Machine-learning estimates, not calculations

According to ML-estimated HSE06, an O interstitial beside Fe replacing an Al atom in sapphire (Al2O3) (remark: shallow levels aren't counted) has a depth of the +1/0 level below the CBM of 6.73 eV.
According to ML-estimated HSE06, an extra Cl atom between lattice sites directly beside a single Li interstitial in diamond cubic Si (remark: shallow levels aren't counted) has a +2/+1 transition level relative to the CBM (downward) of 0.47 eV.
At the ML-estimated HSE06 level, the Ca_Ge-P_O complex in rutile GeO2 (remark: shallow levels aren't counted) shows a distance of the +5/+3 level below the conduction band of 2.88 eV.
At the ML-HSE06 level, the La_Hf-P_O complex in monoclinic HfO2 (remark: shallow levels aren't counted) shows a ε(+2/0) measured down from the conduction band edge of 3.1 eV.